Rough figures, taken from calculations and perturbed at random

* wurtzite GaN, fluorine in place of one nitrogen atom paired with a gallium vacancy: approximate HSE06 transition level below conduction band (+2/+1) 2.92 eV
* cubic Y2O3 (Ia-3), Hf_Y substitution next to a nitrogen atom occupying an oxygen site: approximate HSE06 (remark: at or just beyond a band edge in HSE06) E_C − ε(-1/-2) -0.08 eV